Estimates, from a fitted model

ML-estimated bulk modulus B [gigapascals]
Mn3P7 = 140
LaMg2Pt2 = 86
In1.89Sn0.11O3.104 = 174
DyGa8Mo4 = 142
ZnTe3Se4 = 28.0
Fe3As7Sn6 = 75
BaSrSn = 25.6
MnAlRh2 = 190